Estimates, from a fitted model

Yes — the room-temperature ML-estimated Debye temperature of H3Sm is 390 K. Yes — the room-temperature ML-estimated thermal conductivity of KSr4Pr3O9 is 0.0025 W/(cm K). Yes — the room-temperature ML-estimated modulus of compression of Se3Tb2 is 86 GPa. Yes — the room-temperature ML-estimated band gap of Ag2Ba3O8Sn2 is 3.18 eV. Yes — the room-temperature ML-estimated melting point of PtTa2 is 2779 K. Yes — the room-temperature ML-estimated band gap of Er1.75Gd0.25Al2O7 is 7.83 eV. Yes — the room-temperature ML-estimated band gap of SnS1.94Se0.06 is 2.09 eV. Yes — the room-temperature ML-estimated thermal conductivity of AgErTe2 is 0.012 W/(cm K).